Estimates from a network trained on simulations for real and hypothetical materials:

| Compound | Symmetry | Functional | Electron effective mass [m_e] |
|---|---|---|---|
| Ba2CaSi2O6 | R-3m | ML-r²SCAN, without spin-orbit coupling, over all directions | 1.11 |
| Na2MnTeO6 | R3, #146 | ML-r²SCAN+U | 5.1 |